Estimates, from a fitted model

# ML-estimated elastic modulus E [GPa]; ML-estimated bulk modulus B [gigapascals]; ML-estimated formation enthalpy [eV/atom]; ML-estimated thermal conductivity [W/m·K]
TiAl0.2275C0.6825 is 315 171 -0.87 33
titanium vanadium carbide Ti0.39V0.61C is 481 262 -0.73 28
magnesium yttrium antimonide Mg2.97Y0.03Sb2 is 40.3 38.8 -0.50 1.6
ZnSiCa is 99 60 -0.46 4.1
Ni-Cu compound Ni0.58Cu0.42 is 185 167 -0.02 110
dysprosium niobium tantalum oxide Dy3Nb0.7Ta0.3O7 is 200 143 -3.65 1.0
Sc0.3Yb1.7Si2O7 is 191 153 -3.50 4.0
titanium aluminum thallium carbide Ti3Al0.97Tl0.03C2 (P6_3/mmc) is 294 163 -0.84 31
calcium hafnium copper oxide CaHf4Cu3O12 is 246 199 -2.89 2.7
Zn8Co5 is 146 133 -0.13 26
lutetium thulium vanadium oxide Lu0.55Tm0.45VO4 is 146 141 -3.15 6.3
Ir(WO4)2 is 145 127 -1.72 5.6
LiC8 is 219 124 -0.01 170
Ba7O39 is 28.3 26.0 -0.88 1.1
zinc gold telluride ZnAuTe is 62 58 -0.29 1.6
tantalum vanadium carbide Ta0.11V0.89C is 466 292 -0.57 26
titanium zirconium carbide Ti0.97Zr0.03C0.97 is 453 240 -0.97 40
Cd-Pt compound Cd2Pt is 79 96 -0.32 79
cerium niobium titanium nitride Ce4NbTi4N is 83 72 -0.39 2.8
Zn2Ag2O3 is 66 114 -1.01 3.2
Ca2BaSe3O9 is 66 46.2 -2.14 1.5
Ta0.9Zr0.1 is 166 180 -0.04 30
Pt4.5Rh1.5 is 216 265 0.01 60
molybdenum niobium silicide Mo12NbSi3 is 338 253 -0.26 22
samarium niobium oxide Sm3NbO7 is 184 131 -3.59 1.0
aluminum rhodium chloride Al0.8Rh0.2Cl3 (C2/m) is 18.1 11.6 -1.61 1.3
titanium molybdenum carbide Ti0.91Mo0.09C is 471 248 -0.92 30
titanium aluminum nitride Ti3AlN2 is 299 201 -1.44 12
Pr-Sn compound Pr2Sn is 71 52 -0.73 3.8
SmSi2B is 164 109 -0.59 21
iridium molybdenum carbide Ir0.9Mo0.1C is 308 302 0.14 19
barium iron silicide BaFe2Si2 (I4/mmm) is 119 70 -0.36 3.7